# Predictions of a model fitted to DFT

ML-r2SCAN meta-GGA run on a-In0.66Te0.34O1.67 (remark: a learned potential made the glass) finished: zero-frequency dielectric constant = 16.9
ML-r2SCAN meta-GGA run on a-Ge40Nb28S20Sb12 (remark: a learned potential made the glass) finished: zero-frequency dielectric constant = 22.3
ML-r2SCAN meta-GGA run on a-Ba0.77W0.12Ta0.11O1.405 (remark: a learned potential made the glass) finished: zero-frequency dielectric constant = 15.5
ML-r2SCAN meta-GGA run on amorphous Ga61Al22Zn10Si7 oxide (remark: a learned potential made the glass) finished: zero-frequency dielectric constant = 10.2
ML-r2SCAN meta-GGA run on amorphous Si68Al32 oxynitride with 45% N (remark: a learned potential made the glass) finished: zero-frequency dielectric constant = 7.34
ML-r2SCAN meta-GGA run on amorphous La44Nb36Al20 oxide (remark: a learned potential made the glass) finished: zero-frequency dielectric constant = 20.4
ML-r2SCAN meta-GGA run on amorphous Se96Al4 oxynitride with 25% N (remark: a learned potential made the glass) finished: zero-frequency dielectric constant = 9.6
ML-r2SCAN meta-GGA run on amorphous Bi57Ta28In10La5 oxide (remark: a learned potential made the glass) finished: zero-frequency dielectric constant = 25.4
ML-r2SCAN meta-GGA run on amorphous Ga50Sn25Al20Zn5 oxide (remark: a learned potential made the glass) finished: zero-frequency dielectric constant = 11.9
ML-r2SCAN meta-GGA run on a-Si0.48Ti0.34Al0.18O1.91 (remark: a learned potential made the glass) finished: zero-frequency dielectric constant = 7.9
ML-r2SCAN meta-GGA run on a-Nb14Sb27Se46Si13 (remark: a learned potential made the glass) finished: zero-frequency dielectric constant = 17.5
ML-r2SCAN meta-GGA run on a-Ti0.87Pb0.13O1.87 (remark: a learned potential made the glass) finished: zero-frequency dielectric constant = 32.4